Estimates, from a fitted model

For each compound: ML-estimated zero-frequency dielectric constant; ML-estimated volume modulus [gigapascals]; ML-estimated rigidity modulus [GPa]
Ca2YbNb0.9Ta0.1Ce0.018O6.036, 27.1 150 75
Ge₀.₉₂Sn₀.₀₈Te, 101 35 19.2
Zn₂NbNdO₆, 24.4 150 61
monoclinic TeSO₆ (No. 14), 8.8 34 33.2
Zn2PdTeO6, 12.6 150 55
NiMnO₂, 15.2 160 71
monoclinic RbTeClO₃ (No. 11), 6.4 20 10.7
NbGdSr₂O₆, 31.6 140 67
Ta₂SmYO₈, 18.4 170 74
Zn₂LiHSe₂O₇, 8.1 43 20.0
Ca3MoS6, 11.6 45 19.4
Sr5ZnBr6O21, 7.8 42 20.2
EuSr₂IO₆, 15.6 90 38.7
AgAl(GeS3)2, 9.1 35 18.8
Al₃NdCa₄O₁₀, 12.8 120 62